As3CdFr2NaSn (space group #115); ML-DFT-r2SCAN; non-SOC r2SCAN band gap: 0.33 eV
C$_{2}$H$_{2}$Li$_{3}$I$_{2}$N$_{3}$ (space group P2/c); ML-DFT-r2SCAN; non-SOC r2SCAN band gap: 4.52 eV
KLiCu2Te2 (space group C2/m); ML-DFT-r2SCAN; non-SOC r2SCAN band gap: 1.18 eV
ZnCdSb$_{2}$O$_{7}$ (space group P$\bar{4}$2$_{1}$m); ML-DFT-r2SCAN; non-SOC r2SCAN band gap: 1.36 eV